Machine-learning estimates, not calculations

The complex formed by an interstitial Cr atom and P on the C site in 4H-carborundum in P63mc was studied in ML-HSE06 (remark: shallow levels aren't counted), where its transition level above valence band (+1/0) equals 2.52 eV. Within surrogate HSE06, Sc on Hf's site next to interstitial Ni in monoclinic HfO2 in P21/c (remark: shallow levels aren't counted) is found to have a transition level above valence band (0/-1) of 3.58 eV.